A fitted model's guesses (not first-principles results):

TiS$_2$/ML WSSe (S side down) was studied in ML-r²SCAN+rVV10 with HSE06 band edges (remark: this method failed a lab check), where its E$_c$ − E$_F$ at the interface equals 1.7 eV. Within ML-r²SCAN+rVV10 with HSE06 band edges, NiSi$_2$(111)/ML PdS$_2$ (remark: this method failed a lab check) is found to have an E$_c$ − E$_F$ at the interface of 0.7 eV. Cu(111)/ML WSSe (Se side down) was studied in ML-r²SCAN+rVV10 with HSE06 band edges (remark: this method failed a lab check), where its E$_c$ − E$_F$ at the interface equals 0.8 eV. Within ML-r²SCAN+rVV10 with HSE06 band edges, monolayer GaTe on Os(10-10) (remark: this method failed a lab check) is found to have an E$_c$ − E$_F$ at the interface of 0.9 eV.